Surrogate-model predictions

{"compound": "BeTe(110) [F-43m] with a Nb2Se3(10-1) [P21/m] overlayer", "method": "ML-predicted r²SCAN+rVV10", "remark": "this method failed a lab check: work of separation", "W_sep [J/m²]": 0.28}
{"compound": "P42/mmc PtS(001) on P43212 ZnP2(001)", "method": "ML-predicted r²SCAN+rVV10", "W_sep [J/m²]": 1.06}
{"compound": "Fd-3m PrPt2(100) on F-43m VFeSb(100)", "method": "ML-predicted r²SCAN+rVV10", "remark": "this method failed a lab check: work of separation", "W_sep [J/m²]": 3.25}
{"compound": "LiI(100) [Fm-3m] with a ThS2(100) [Pnma] overlayer", "method": "ML-predicted r²SCAN+rVV10", "W_sep [J/m²]": 0.37}
{"compound": "HfO2(110) [Pca21] with a WO3(001) [P4/nmm] overlayer", "method": "ML-predicted r²SCAN+rVV10", "W_sep [J/m²]": 0.72}
{"compound": "NbIr(110) [P4/mmm] with a SrNbO3(010) [Pnma] overlayer", "method": "ML-predicted r²SCAN+rVV10", "W_sep [J/m²]": 3.82}
{"compound": "P-6m2 LiPd(10-10) on Fm-3m PbS(110)", "method": "ML-predicted r²SCAN+rVV10", "remark": "this method failed a lab check: work of separation", "W_sep [J/m²]": 1.7}
{"compound": "Ti2AlN(0001) [P63/mmc] with a Re(10-11) [P63/mmc] overlayer", "method": "ML-predicted r²SCAN+rVV10", "W_sep [J/m²]": 6.03}
{"compound": "Au(110) [Fm-3m] with a TaNi3(010) [Pmmn] overlayer", "method": "ML-predicted r²SCAN+rVV10", "W_sep [J/m²]": 3.85}
{"compound": "AgI(110) [F-43m] with a PdCoO2(01-12) [R-3m] overlayer", "method": "ML-predicted r²SCAN+rVV10", "remark": "this method failed a lab check: work of separation", "W_sep [J/m²]": 0.56}
{"compound": "Pm-3m ScAl3(100) on P63mc MoN(10-10)", "method": "ML-predicted r²SCAN+rVV10", "W_sep [J/m²]": 3.43}
{"compound": "W(111) [Im-3m] with a LaRh2(100) [Fd-3m] overlayer", "method": "ML-predicted r²SCAN+rVV10", "W_sep [J/m²]": 4.3}
{"compound": "ThTe(110) [Pm-3m] with a LiGa(111) [Fd-3m] overlayer", "method": "ML-predicted r²SCAN+rVV10", "W_sep [J/m²]": 1.17}
{"compound": "Ti5Se4(110) [I4/m] with a Ni3C(10-14) [R-3c] overlayer", "method": "ML-predicted r²SCAN+rVV10", "W_sep [J/m²]": 2.28}
{"compound": "Li(110)/VN(110)", "method": "ML-predicted r²SCAN+rVV10", "remark": "this method has passed no lab check, and failed one on pairs that react", "W_sep [J/m²]": 2.48}
{"compound": "Li2O(111) [Fm-3m] with a La2O2Se(0001) [P-3m1] overlayer", "method": "ML-predicted r²SCAN+rVV10", "W_sep [J/m²]": 0.54}
{"compound": "Co(10-10) [P63/mmc] with a Sn(100) [I41/amd] overlayer", "method": "ML-predicted r²SCAN+rVV10", "W_sep [J/m²]": 2.74}
{"compound": "BaNbO3(100) [Pm-3m] with a Ta(110) [Im-3m] overlayer", "method": "ML-predicted r²SCAN+rVV10", "W_sep [J/m²]": 2.92}
{"compound": "CaCN2(01-12) [R-3m] with a PbSe(110) [Fm-3m] overlayer", "method": "ML-predicted r²SCAN+rVV10", "W_sep [J/m²]": 0.43}
{"compound": "Ba2ZnBi2(010) [Ibam] with a V3Sb(110) [Pm-3n] overlayer", "method": "ML-predicted r²SCAN+rVV10", "remark": "this method failed a lab check: work of separation", "W_sep [J/m²]": 1.71}
{"compound": "ScB2(10-11) [P6/mmm] with a PtSi(100) [Pnma] overlayer", "method": "ML-predicted r²SCAN+rVV10", "W_sep [J/m²]": 3.14}
{"compound": "Ag(111) [Fm-3m] with a LaZn(100) [Pm-3m] overlayer", "method": "ML-predicted r²SCAN+rVV10", "W_sep [J/m²]": 2.12}
{"compound": "Im-3m Mo(100) on P6/mmm SrPd5(0001)", "method": "ML-predicted r²SCAN+rVV10", "W_sep [J/m²]": 4.37}
{"compound": "Pd3Sn(100) [Pm-3m] with a Zr3O(10-11) [R-3c] overlayer", "method": "ML-predicted r²SCAN+rVV10", "W_sep [J/m²]": 4.12}
{"compound": "Nb2AlC(0001) [P63/mmc] with an Y5Si3(0001) [P63/mcm] overlayer", "method": "ML-predicted r²SCAN+rVV10", "W_sep [J/m²]": 3.71}
{"compound": "Fm-3m HoS(100) on R-3m KSmS2(10-14)", "method": "ML-predicted r²SCAN+rVV10", "remark": "this method failed a lab check: work of separation", "W_sep [J/m²]": 0.76}
{"compound": "Ti8C5(01-12) [R-3m] with an Y3Ge5(001) [Fdd2] overlayer", "method": "ML-predicted r²SCAN+rVV10", "W_sep [J/m²]": 2.36}
{"compound": "AlN(10-10) [P63mc] with a SrSi6N8(110) [Imm2] overlayer", "method": "ML-predicted r²SCAN+rVV10", "W_sep [J/m²]": 2.05}
{"compound": "Pm-3m LaB6(111) on Pn-3m Cu2O(111)", "method": "ML-predicted r²SCAN+rVV10", "remark": "this method failed a lab check: work of separation", "W_sep [J/m²]": 1.98}
{"compound": "Cu3Au(111)/baddeleyite-structured HfO2(001)", "method": "ML-predicted r²SCAN+rVV10", "remark": "this method failed a lab check: a work of adhesion's change between two substrates", "W_sep [J/m²]": 0.91}
{"compound": "Ar(110) [Fm-3m] with a CuSbS2(001) [Pnma] overlayer", "method": "ML-predicted r²SCAN+rVV10", "W_sep [J/m²]": 0.15}
{"compound": "NdPt2(111) [Fd-3m] with a ZrNi3(0001) [P63/mmc] overlayer", "method": "ML-predicted r²SCAN+rVV10", "W_sep [J/m²]": 3.67}